Tl2KRbTe2 (P-3m1, No. 164) | ML-r2SCAN+rVV10 | m_h: 0.6 m₀
KPbBF4Br2 (P-4m2, No. 115) | ML-r2SCAN meta-GGA | m_h: 0.9 m₀
NiNd2GeO6 (P2_1/c, No. 14) | ML-r2SCAN+U | m_h: 2.3 m₀
Na2PuBr4Cl2 (Pm) | ML-r2SCAN+rVV10 | m_h: 3.2 m₀
MnRbAtSe3O3 (P3, No. 143) | ML-r2SCAN meta-GGA | m_h: 5 m₀
Ti2ZrCa3O9 (P-3m1, No. 164) | ML-r2SCAN meta-GGA | m_h: 1.8 m₀
LiYK2S4 (P2/m, No. 10) | ML-r2SCAN+rVV10 | m_h: 1.3 m₀
VKHBP2O9 (P-1, No. 2) | ML-r2SCAN+U | m_h: 12 m₀
HgBaS2 (Pmc2_1, No. 26) | ML-r2SCAN+rVV10 | m_h: 1.3 m₀
VSnO4 (C2/m, No. 12) | ML-r2SCAN+U | m_h: 5 m₀
PdSrO3 (C2/m, No. 12) | ML-r2SCAN meta-GGA | m_h: 3.0 m₀
Ac2Li3Rb3P4 (P-1, No. 2) | ML-r2SCAN+rVV10 | m_h: 1.1 m₀
Ge11H10AgN3O3 (P2/c) | ML-r2SCAN+rVV10 | m_h: 1.3 m₀
Si14H8Cl4K2O5 (C2/c, No. 15) | ML-r2SCAN+rVV10 | m_h: 2.7 m₀
Bi2PdCuO6 (P21/c) | ML-r2SCAN meta-GGA | m_h: 2.6 m₀
SrBaTeH2 (I4/mmm, No. 139) | ML-r2SCAN+rVV10 | m_h: 0.5 m₀
Zr7TiSiGe7O32 (P-1) | ML-r2SCAN meta-GGA | m_h: 5 m₀
Sc2Y2RbCs3Te8 (C2/m, No. 12) | ML-r2SCAN+rVV10 | m_h: 0.5 m₀
CdN4H12B6O10 (Fdd2, No. 43) | ML-r2SCAN+rVV10 | m_h: 6 m₀
Ca3CoSi3RhO12 (P4/nmm, No. 129) | ML-r2SCAN meta-GGA | m_h: 6 m₀
MnZn4Te5 (Cm, No. 8) | ML-r2SCAN+rVV10 | m_h: 0.7 m₀
BiCs3Se4 (Pnma, No. 62) | ML-r2SCAN+rVV10 | m_h: 5 m₀
SrTa2P2O11 (Cm) | ML-r2SCAN meta-GGA | m_h: 4 m₀
Tl3Mn3K2CsCl18 (Pmm2, No. 25) | ML-r2SCAN+U | m_h: 3 m₀